Predictions of a model fitted to DFT for real and hypothetical materials (not simulated directly):

compound  symmetry  method  plasma frequency ωp [eV]
Sc3Mg3Ag2  Pmmm  ML-r²SCAN  3.67
Bi5Ca6Sn  #147  ML-r²SCAN+rVV10  2.30
Nb3Rh4Ti  #229  ML-r²SCAN  5.62
Ba3Mg13  #38  ML-r²SCAN  2.72